Machine-learning estimates, not calculations

When Ir3Si (001) on top of TaC (100) is calculated with estimated r2SCAN+rVV10, the separation work is 3.77 J/m2.
When Pd(001) on MoSi2(001) (molybdenum disilicide structure) is calculated with estimated r2SCAN+rVV10 (remark: this method has passed no lab check, and failed one on pairs that react), the ideal work of separation (W_sep) is 4.85 J/m2.
When P63/mmc Pt2B(0001) on P6/mmm ThNi2(10-10) is calculated with estimated r2SCAN+rVV10, the separation work is 3.94 J/m2.
When P-4m2 AlInAs2(100) [zincblende (110)] on Pnnm FeAs2(101) is calculated with estimated r2SCAN+rVV10, the separation work is 1.37 J/m2.
When AgCl (100) on top of cubic CuI (100) is calculated with estimated r2SCAN+rVV10, the separation work is 0.38 J/m2.
We ran estimated r2SCAN+rVV10 on HoS (100) on top of PaIr3 (100) and found that its separation work is 3.04 J/m2.
We ran estimated r2SCAN+rVV10 on CuGaSe2 (101) on top of tetragonal GeO2 (110) and found that its separation work is 0.79 J/m2.
We ran estimated r2SCAN+rVV10 on CuBr (110) on top of Na2HgO2 (110) and found that its separation work is 0.38 J/m2.
We ran estimated r2SCAN+rVV10 on Ta (111) on top of BeTe (100) (remark: this method failed a lab check: work of separation) and found that its separation work is 2.59 J/m2.
When P63/mmc PtSb(10-10) on I4/mmm MoSi2(001) is calculated with estimated r2SCAN+rVV10, the separation work is 1.98 J/m2.
We ran estimated r2SCAN+rVV10 on ZnSnAs2 (110) on top of LaLuO3 (001) and found that its separation work is 1.3 J/m2.
When Be (0001)/TiO2-terminated SrTiO3 (001) (cubic perovskite type) is calculated with estimated r2SCAN+rVV10 (remark: this method failed a lab check: a work of adhesion's change between two substrates), the ideal work of separation (W_sep) is 1.24 J/m2.